Estimated by a model fitted to DFT

* VRh<sub>3</sub>(100) (Pm-3m) grown on ZrW<sub>2</sub>(111) (Fd-3m): ML-estimated r2SCAN+rVV10 work of separation W<sub>sep</sub> 5.8 J/m^2
* LaCu<sub>2</sub>(0001) (P6/mmm) grown on GeO<sub>2</sub>(10-10) (P3<sub>1</sub>21): ML-estimated r2SCAN+rVV10 (remark: this method failed a lab check: work of separation) work of separation W<sub>sep</sub> 3.8 J/m^2
* SrNb<sub>2</sub>O<sub>6</sub>(011) (P2<sub>1</sub>/c) grown on RbN<sub>3</sub>(100) (I4/mcm): ML-estimated r2SCAN+rVV10 work of separation W<sub>sep</sub> 0.6 J/m^2
* Si-terminated Mo<sub>3</sub>Si(110)/AgMg(110) interface: ML-estimated r2SCAN+rVV10 (remark: this method has passed no lab check, and failed one on pairs that react) work of separation W<sub>sep</sub> 2.1 J/m^2
* Na<sub>2</sub>O(110) (Fm-3m) grown on SnO<sub>2</sub>(110) (P4<sub>2</sub>/mnm): ML-estimated r2SCAN+rVV10 work of separation W<sub>sep</sub> 1.4 J/m^2
* P42/mnm IrO2(101) on P-3m1 MgO2H2(0001): ML-estimated r2SCAN+rVV10 (remark: this method failed a lab check: work of separation) work of separation W<sub>sep</sub> 0.5 J/m^2
* LaMg(100) (Pm-3m) grown on FeNi<sub>3</sub>(100) (Pm-3m): ML-estimated r2SCAN+rVV10 work of separation W<sub>sep</sub> 3.4 J/m^2
* Pt<sub>2</sub>Si(112) (I4/mmm) grown on SnO<sub>2</sub>(110) (P4<sub>2</sub>/mnm): ML-estimated r2SCAN+rVV10 (remark: this method failed a lab check: work of separation) work of separation W<sub>sep</sub> 1.5 J/m^2
* Na(110) (Im-3m) grown on C(0001) (P6<sub>3</sub>/mmc): ML-estimated r2SCAN+rVV10 work of separation W<sub>sep</sub> 0.4 J/m^2
* MoO<sub>2</sub>(100)/Tl(0001) interface: ML-estimated r2SCAN+rVV10 (remark: this method has passed no lab check, and failed one on pairs that react) work of separation W<sub>sep</sub> 0.7 J/m^2
* PdCu<sub>3</sub>(110) (Pm-3m) grown on MgF<sub>2</sub>(100) (P4<sub>2</sub>/mnm): ML-estimated r2SCAN+rVV10 (remark: this method failed a lab check: work of separation) work of separation W<sub>sep</sub> 0.5 J/m^2
* Pm-3m HfIr3(111) on P6/mmm ScB2(0001): ML-estimated r2SCAN+rVV10 work of separation W<sub>sep</sub> 5.9 J/m^2